Predictions of a model fitted to DFT for possibly hypothetical materials.

ML-r²SCAN+U+rVV10 shifted to the HSE06 gap run on PH4OsCl3 in P1 finished: birefringence at long wavelengths = 0.107
ML-r²SCAN+rVV10 shifted to the HSE06 gap run on Rb3Y3PaTe8 in R-3m finished: birefringence at long wavelengths = 0.158
ML-r²SCAN+rVV10 shifted to the HSE06 gap run on NaAgPb2Br6 in P4_2/n finished: birefringence at long wavelengths = 0.038
ML-r²SCAN shifted to the HSE06 gap run on K2TiO3 in Cmcm finished: birefringence at long wavelengths = 0.082
ML-r²SCAN shifted to the HSE06 gap run on RbKZn3O4 in Cm finished: birefringence at long wavelengths = 0.034
ML-r²SCAN+rVV10 shifted to the HSE06 gap run on C18H34MgN4O14 in P-1 finished: birefringence at long wavelengths = 0.261
ML-r²SCAN+rVV10 shifted to the HSE06 gap run on C14H9BrBi2 in P2_1 finished: birefringence at long wavelengths = 0.203
ML-r²SCAN shifted to the HSE06 gap run on TlAlMo2O8 in P-3m1 finished: birefringence at long wavelengths = 0.0269
ML-r²SCAN shifted to the HSE06 gap run on Be2MoO4(SO3) in Cm finished: birefringence at long wavelengths = 0.106
ML-r²SCAN shifted to the HSE06 gap run on Sc3CH3F8 in Cm finished: birefringence at long wavelengths = 0.099
ML-r²SCAN+rVV10 shifted to the HSE06 gap run on Y2SiBr2 in P-3m1 finished: birefringence at long wavelengths = 1.16
ML-r²SCAN+rVV10 shifted to the HSE06 gap run on ScGaCl4 in C2/m finished: birefringence at long wavelengths = 0.176
ML-r²SCAN shifted to the HSE06 gap run on Cr10Po5Se5S8O12 in P-1 finished: birefringence at long wavelengths = 0.57
ML-r²SCAN shifted to the HSE06 gap run on K2BaCd2O4 in Cmc21 finished: birefringence at long wavelengths = 0.059
ML-r²SCAN shifted to the HSE06 gap run on BaSr2(VO4)2 in R-3m finished: birefringence at long wavelengths = 0.0201
ML-r²SCAN+U+rVV10 shifted to the HSE06 gap run on TlFe2Br8 in C2/m finished: birefringence at long wavelengths = 0.51
ML-r²SCAN shifted to the HSE06 gap run on Cu2CdH4 in I4_1/a finished: birefringence at long wavelengths = 0.055
ML-r²SCAN shifted to the HSE06 gap run on RbNpNbB24O9 in Imma finished: birefringence at long wavelengths = 0.227
ML-r²SCAN shifted to the HSE06 gap run on CaMg3Ge4P6N2 in I-4 finished: birefringence at long wavelengths = 0.078
ML-r²SCAN+rVV10 shifted to the HSE06 gap run on Ga7H21C22F30 in Immm finished: birefringence at long wavelengths = 0.087
ML-r²SCAN+rVV10 shifted to the HSE06 gap run on Cs3KTe8Au4Se4 in P-1 finished: birefringence at long wavelengths = 0.56
ML-r²SCAN shifted to the HSE06 gap run on MgAl2Ti3O10 in P-1 finished: birefringence at long wavelengths = 0.121
ML-r²SCAN+rVV10 shifted to the HSE06 gap run on C15H12Cl2N2O2 in P-1 finished: birefringence at long wavelengths = 0.47
ML-r²SCAN+U shifted to the HSE06 gap run on MgWO2 in Cmc2_1 finished: birefringence at long wavelengths = 0.41